{"compound": "Pb (100) on an AlInAs₂ (100) [zincblende (110)] substrate", "method": "ML-r²SCAN+rVV10 with HSE06 band edges", "remark": "this method failed a lab check", "n-SBH [eV]": 0.8}